Every entry in this file is a machine-learned estimate of what the listed functional would return, not a calculated or measured result. Some random noise has been added.

The estimated r²SCAN prediction for the dopant segregation energy (positive if the dopant prefers the semiconductor interior to every interface site) of interstitial C at the Si(001) face beneath a layer of WGe2 (MoSi2 type) (remark: an idealized interface) is about -2.6 eV.
With exchange and correlation described by estimated HSE06, the binding energy of the complex (neutral defects, positive means attraction) for vanadium on Ge's site next to interstitial Fe in zinc-blende SiGe (F-43m, an ordered alloy) is about 1.25 eV.
Question: For the W(110)-on-baddeleyite-structured HfO2(001) interface carrying 6.3e14 atoms/cm² of Al (remark: this method failed a lab check: a work of adhesion's change between two substrates), what is the relaxed adhesion energy (work per area to split the interface, minimized over which surface keeps the impurity) in estimated r2SCAN+rVV10? Answer: 1.75 J m⁻².
Next is TaSi2(11-21) covered first with 1.4e15 Zr atoms per square centimetre and then with CuZn(110) (remark: this method has passed no lab check, and failed one on pairs that react), where estimated r2SCAN+rVV10 puts the work of adhesion (energy per area to part the interface into relaxed surfaces, leaving the impurity where the energy is lower) at 3.1 J m⁻².
The estimated r²SCAN result for the best-site segregation energy (interface minus semiconductor interior) of N at an interstitial site where Pd meets Si(001) (remark: an idealized interface) is about -1.7 eV.
